Compound, Space group, Functional, Formation energy from the elements [eV per atom]
orthorhombic PdZnCsBr₅, Imma, ML-DFT (r2SCAN), -1.1